Rough figures, taken from calculations and perturbed at random

Compound & Case & Functional & Remark & Result \\
\hline
baddeleyite-type hafnium oxide & complex formed by a substitutional In impurity at the Hf site and a substitutional La impurity at the Hf site & approximate HSE06 & the host may rearrange around In_Hf–La_Hf(0) & binding energy (($\mathrm{In_{Hf}}$-$\mathrm{La_{Hf}}$)$^{0}$ from $\mathrm{In_{Hf}}^{0}$ + $\mathrm{La_{Hf}}^{0}$, positive means attraction) 1.52 eV \\
corundum (alumina) & complex formed by a substitutional Ti impurity at the Al site and a substitutional Y impurity at the Al site & approximate HSE06 & - & binding energy (($\mathrm{Ti_{Al}}$-$\mathrm{Y_{Al}}$)$^{0}$ from $\mathrm{Ti_{Al}}^{0}$ + $\mathrm{Y_{Al}}^{0}$, positive means attraction) 0.23 eV \\
wurtzite gallium nitride & complex formed by a substitutional Al impurity at the Ga site and a Ga self-interstitial & approximate HSE06 & Al_Ga–Ga_i(+3) has rearranged away from the named sites & binding energy (Fermi level at the valence band maximum, positive means attraction) 0.37 eV \\